# Estimates from a network trained on simulations

ML-r2SCAN predicts that ZnBeS2 in Cm, #8 has a minimum lattice thermal conductivity κ_min of 1.2 W m-1 K-1.
ML-r2SCAN gives CeSc4Ag5 in P4/mmm, #123 (remark: probably metallic, and in good metals electrons carry most of the heat) a minimum lattice thermal conductivity κ_min of 0.61 W m-1 K-1.
ML-r2SCAN predicts that ScCo2Zn4 in I4/mmm (remark: probably metallic, and in good metals electrons carry most of the heat) has a minimum lattice thermal conductivity κ_min of 1.1 W m-1 K-1.
ML-r2SCAN gives Hf3Mn2Au in P4/mmm, #123 (remark: probably metallic, and in good metals electrons carry most of the heat) a minimum lattice thermal conductivity κ_min of 0.62 W m-1 K-1.
ML-r2SCAN gives BaNiC2 in Cc a minimum lattice thermal conductivity κ_min of 0.9 W m-1 K-1.
ML-r2SCAN gives Ba2In2Ge in C2/m (remark: probably metallic, and in good metals electrons carry most of the heat) a minimum lattice thermal conductivity κ_min of 0.37 W m-1 K-1.
ML-r2SCAN predicts that Eu3Ir4Ge4 in I-43m, #217 (remark: probably metallic, and in good metals electrons carry most of the heat) has a minimum lattice thermal conductivity κ_min of 0.63 W m-1 K-1.
ML-r2SCAN gives Ca2Zn9Si in P4/mmm (remark: probably metallic, and in good metals electrons carry most of the heat) a minimum lattice thermal conductivity κ_min of 0.72 W m-1 K-1.
ML-r2SCAN predicts that Y3Ga4Si12 in Cmce, #64 (remark: probably metallic, and in good metals electrons carry most of the heat) has a minimum lattice thermal conductivity κ_min of 1.1 W m-1 K-1.
ML-r2SCAN predicts that Ba14Y2Nb7BiTe6 in Pmm2, #25 (remark: probably metallic, and in good metals electrons carry most of the heat) has a minimum lattice thermal conductivity κ_min of 0.31 W m-1 K-1.
ML-r2SCAN predicts that Y3Ru3GeAs2 in P-62m, #189 (remark: probably metallic, and in good metals electrons carry most of the heat) has a minimum lattice thermal conductivity κ_min of 0.9 W m-1 K-1.
ML-r2SCAN+U predicts that SrV7O9 in P4/mmm has a minimum lattice thermal conductivity κ_min of 1.9 W m-1 K-1.
ML-r2SCAN predicts that Mg3Zn in Pm-3n, #223 (remark: probably metallic, and in good metals electrons carry most of the heat) has a minimum lattice thermal conductivity κ_min of 0.9 W m-1 K-1.
ML-r2SCAN predicts that LuRuGeF in P4/nmm, #129 (remark: probably metallic, and in good metals electrons carry most of the heat) has a minimum lattice thermal conductivity κ_min of 0.79 W m-1 K-1.
ML-r2SCAN predicts that MnAuHg in P4/nmm, #129 (remark: probably metallic, and in good metals electrons carry most of the heat) has a minimum lattice thermal conductivity κ_min of 0.41 W m-1 K-1.
ML-r2SCAN predicts that BiAuP2S6 in R3, #146 has a minimum lattice thermal conductivity κ_min of 0.39 W m-1 K-1.